These calculated values have been blurred a little, so none is exact.

Q: What is the approximate HSE06 hybrid DFT complex binding energy (positive = bound) for neutral defects for a substitutional Zr impurity at the Si site complexed with a Si vacancy in low quartz (SiO2) (remark: Zr_Si–v_Si can rearrange into a lower defect)? A: 2.62 eV.
In the case of Al on Sc's site next to a vacancy of O in cubic Sc2O3 (Ia-3), the complex binding energy (positive = bound) for neutral defects from approximate HSE06 hybrid DFT is about -0.3 eV.
The value we adopt for the approximate HSE06 hybrid DFT complex binding energy (positive = bound) for neutral defects of a substitutional Ag impurity at the Zn site complexed with a substitutional Si impurity at the Zn site in ZnO is 2.63 eV.
For a system consisting of Mg on Si's site next to vanadium (V, which isn't a vacancy) on Si's site in 4H-SiC (P63mc), the approximate HSE06 hybrid DFT complex binding energy (positive = bound) for neutral defects is 1.1 eV.
Approximate HSE06 hybrid DFT predicts the complex binding energy (positive = bound) for neutral defects for Si on Ga's site next to Sn on Ga's site in InGaZnO4 (P2/m, an ordered alloy) to be -0.6 eV.
What does approximate HSE06 hybrid DFT give for the complex binding energy (positive = bound) for neutral defects of a substitutional As impurity at the Si site complexed with a substitutional S impurity at the O site in α-quartz SiO2? 0.9 eV.
